Machine-learning estimates, not calculations

Task: estimate the ML-r²SCAN+rVV10 result for Ta<sub>4</sub>AlC<sub>3</sub>(0001) with a Ru<sub>2</sub>Si(010) overlayer.
Answer: work of separation 5.43 J/m²